# Output of a DFT surrogate (not first-principles results)

| crystal | space group | theory | unscreened plasma frequency [eV] |
|---|---|---|---|
| Sc3CoB2 | Pnma | ML-r2SCAN meta-GGA | 1.53 |